According to ML-hybrid DFT (HSE06), C8H12Br4Se in P-1 has a predicted Eg of 3.2 eV.

At the ML-hybrid DFT (HSE06) level, RbMgIn₂Ag₂O₉ in R3m shows a predicted Eg of 0.0 eV.

At the ML-hybrid DFT (HSE06) level, Y₅MnS₄O₅ in P2₁/m shows a predicted Eg of 1.2 eV.

According to ML-hybrid DFT (HSE06), B₄Se₃S₃ in P6̄2c has a predicted Eg of 2.8 eV.

According to ML-hybrid DFT (HSE06), Bi3TaO8 in Pc has a predicted Eg of 2.4 eV.

According to ML-hybrid DFT (HSE06), BaP2N4 in Pnma has a predicted Eg of 4.3 eV.

According to ML-hybrid DFT (HSE06), Y₆Mg₂ZrSe₄S₁₀ in C2/c has a predicted Eg of 2.0 eV.

At the ML-hybrid DFT (HSE06) level, NaSr₄W₃O₁₂ in Im3̄m shows a predicted Eg of 0.6 eV.

At the ML-HSEsol level, Ba₂Bi₂Te₅ in P2₁ shows a predicted Eg of 0.9 eV.

At the ML-hybrid DFT (HSE06) level, Sn₂Se₃ in R3̄c shows a predicted Eg of 0.0 eV.

According to ML-hybrid DFT (HSE06), CaLaAgTe₂Se in Cmcm has a predicted Eg of 1.6 eV.

According to ML-G0W0 with spin-orbit coupling, ZnAl₂GeP₄ in Pmn2₁ has a predicted Eg of 2.3 eV.